Predictions of a model fitted to DFT for known or invented materials (not simulated directly).

When the Be2TeSe(010) surface in No. 26 (from the bulk band edges) is calculated with ML-HSE, the E_vac − E_VBM is 5.76 eV.
When the (111) surface of Zr2Re3 intermetallic in No. 43 is calculated with ML-r²SCAN, the surface energy is 2.78 J/m^2.
When the (110) surface of LaNiBi in F-43m (from the bulk band edges) is calculated with ML-HSE, the E_vac − E_VBM is 3.39 eV.
When paired N-on-S and S-on-N antisites in CuSCN in No. 160 (charge: 0) is calculated with ML-r²SCAN, the total energy change on exchanging the positions of two nearby atoms is 1.07 eV.
When Pr_i in PrTa3O9 (praseodymium tantalum oxide) in No. 197 (in the growth regime where the defect forms most readily) is calculated with ML-r²SCAN with HSE06 band edges (remark: further charges may be stable), the midgap formation energy is -2.72 eV.
When amorphous 44.9Y2O3-42TiO2-13GeO2 (mol%) is calculated with ML-r²SCAN+rVV10 (remark: a learned potential made the glass), the formation energy per atom is -3.55 eV atom⁻¹.
We ran ML-r²SCAN, quasi-harmonic to first order on Li6MnSbAuO9 in No. 91 and found that its αV/3 at 300 K (r2SCAN) is 15.9 ppm/°C.
We ran an ML model of a dielectric-dependent hybrid + SOC on β-InGaO3/β-Al1.25Ga0.75O3 on β-Ga2O3(−201) (remark: this method failed a lab check) and found that its VBO (β-InGaO3 − β-Al1.25Ga0.75O3) is 0.79 eV.
We ran ML-HSE on La2Y4O9 (lanthanum yttrium oxide) in No. 165 and found that its ε∞ is 3.76.
When a hexagonal WB2(0001)/X1-La2SiO5(010) stack, coincidence cell 2 is calculated with ML-r²SCAN+rVV10 (remark: this method failed a lab check), the ideal work of separation is 1.34 J/m^2.
We ran ML-r²SCAN on K2Pt2Ge (potassium platinum germanide) in No. 71 and found that its bulk modulus K is 55 GPa.
We ran ML-r²SCAN on MgGa2S4 (magnesium gallium sulfide) in No. 82 (T = 300 K) and found that its phonon thermal conductivity of the isotopically pure crystal is 10.8 W m⁻¹ K⁻¹.
We ran ML-r²SCAN+rVV10 on La6OsCl11 (lanthanum osmium chloride) in No. 12 and found that its effective hole mass is 3.6 mₑ.
When Sc2RhMg3 intermetallic in No. 166 is calculated with ML-r²SCAN, the plasma frequency is 4.20 eV.
We ran ML-r²SCAN+rVV10 with HSE06 band edges on Ti_Al in Sr3AlP3 (strontium aluminum phosphide) in No. 64 (remark: further charges may be stable) and found that its charge-state transition level (0/1-) referenced to the VBM is 1.90 eV.
We ran ML-r²SCAN+rVV10 on a-Si50Ag16Se34 (remark: a learned potential made the glass) and found that its formation energy per atom is -0.02 eV atom⁻¹.